## amorphous S43Ge15Se36Te6
ML-r²SCAN+rVV10 results
remark: a learned potential made the glass
material density: 3.4 g/cc

## amorphous In₂O₃-SiO₂-ZnO (molar ratio 43.9:34.5:21.6)
ML-r²SCAN+rVV10 results
remark: a learned potential made the glass
material density: 5.6 g/cc

## amorphous P₂O₅-Ga₂O₃ (molar ratio 87:13)
ML-r²SCAN+rVV10 results
remark: a learned potential made the glass
material density: 2.7 g/cc

## amorphous Ta₄₇Ti₃₈Ni₁₅
ML-r²SCAN results
remark: a learned potential made the glass
material density: 11.1 g/cc

## amorphous Al63Y21La16 oxide
ML-r²SCAN+rVV10 results
remark: a learned potential made the glass
material density: 4.2 g/cc

## amorphous N68B25P7
ML-r²SCAN results
remark: a learned potential made the glass
material density: 2.8 g/cc

## amorphous Ti39Nb32Ge29 oxide
ML-r²SCAN+rVV10 results
remark: a learned potential made the glass
material density: 4.1 g/cc

## amorphous PbO-Bi₂O₃-BaO-TeO₂ (molar ratio 66.7:7.5:15.1:10.8)
ML-r²SCAN+rVV10 results
remark: a learned potential made the glass
material density: 7.5 g/cc

## amorphous SiO₂-CaO (molar ratio 98:2)
ML-r²SCAN+rVV10 results
remark: a learned potential made the glass
material density: 2.2 g/cc

## amorphous Al₀.₄₃Y₀.₂₉Hf₀.₂₈O₀.₇₇N₀.₅₈
ML-r²SCAN+rVV10 results
remark: a learned potential made the glass
material density: 5.9 g/cc

## amorphous P24Pb27Ga22S27
ML-r²SCAN+rVV10 results
remark: a learned potential made the glass
material density: 5.5 g/cc

## amorphous SiO₂-WO₃-Li₂O (molar ratio 80.2:15.6:4.2)
ML-r²SCAN+rVV10 results
remark: a learned potential made the glass
material density: 3.0 g/cc

## amorphous Al51Zr49 oxynitride with 31% N
ML-r²SCAN+rVV10 results
remark: a learned potential made the glass
material density: 4.5 g/cc

## amorphous Ge31As34S35
ML-r²SCAN+rVV10 results
remark: a learned potential made the glass
material density: 3.9 g/cc

## amorphous In₂O₃-GeO₂-ZrO₂ (molar ratio 25.8:37.7:36.5)
ML-r²SCAN+rVV10 results
remark: a learned potential made the glass
material density: 5.7 g/cc

## amorphous Si81Nb19 oxynitride with 35% N
ML-r²SCAN+rVV10 results
remark: a learned potential made the glass
material density: 3.1 g/cc

## amorphous Al₂O₃-Y₂O₃-SiO₂ (molar ratio 58.2:23.6:18.2)
ML-r²SCAN+rVV10 results
remark: a learned potential made the glass
material density: 3.7 g/cc

## amorphous Co60B26Nb14
ML-r²SCAN results
remark: a learned potential made the glass
material density: 8.3 g/cc

## amorphous P₂O₅-SiO₂-SnO₂ (molar ratio 27.4:39.5:33.1)
ML-r²SCAN+rVV10 results
remark: a learned potential made the glass
material density: 3.3 g/cc

## amorphous Fe₅₉P₁₈B₁₅Co₈
ML-r²SCAN results
remark: a learned potential made the glass
material density: 6.9 g/cc

## amorphous Ta₂O₅-TeO₂-GeO₂ (molar ratio 66.7:26.7:6.7)
ML-r²SCAN+rVV10 results
remark: a learned potential made the glass
material density: 7.0 g/cc

## amorphous Zr₄₉N₄₇Pd₄
ML-r²SCAN results
remark: a learned potential made the glass
material density: 6.4 g/cc

## amorphous Si61Al22Ga17 oxynitride with 24% N
ML-r²SCAN+rVV10 results
remark: a learned potential made the glass
material density: 3.0 g/cc

## amorphous Nb45Al36La19 oxide
ML-r²SCAN+rVV10 results
remark: a learned potential made the glass
material density: 4.6 g/cc

## amorphous ZnO-SnO₂-Al₂O₃ (molar ratio 56.2:35.7:8.1)
ML-r²SCAN+rVV10 results
remark: a learned potential made the glass
material density: 5.7 g/cc

## amorphous SiO₂-HfO₂-Al₂O₃ (molar ratio 56:29.7:14.3)
ML-r²SCAN+rVV10 results
remark: a learned potential made the glass
material density: 4.2 g/cc

## amorphous B₆₃Ca₃₇
ML-r²SCAN results
remark: a learned potential made the glass
material density: 2.4 g/cc

## amorphous Y₀.₅₃Zr₀.₄₇O₀.₉₈N₀.₅
ML-r²SCAN+rVV10 results
remark: a learned potential made the glass
material density: 5.3 g/cc

## amorphous Te₄₂Si₃₂Sb₂₆
ML-r²SCAN+rVV10 results
remark: a learned potential made the glass
material density: 4.9 g/cc

## amorphous Ni₈₆Zr₈B₆
ML-r²SCAN results
remark: a learned potential made the glass
material density: 8.7 g/cc

## amorphous La₂O₃-SiO₂-Al₂O₃ (molar ratio 31.7:62.1:6.2)
ML-r²SCAN+rVV10 results
remark: a learned potential made the glass
material density: 4.6 g/cc

## amorphous Te₃₉Sb₃₁Se₂₁Ge₉
ML-r²SCAN+rVV10 results
remark: a learned potential made the glass
material density: 5.5 g/cc